Values estimated by a neural network for real and hypothetical materials (not calculations):

When Pd3Au2Mg2 (P-62m) is calculated with ML-r2SCAN, the ρ0λ product is 13 ×10⁻¹⁶ Ω m².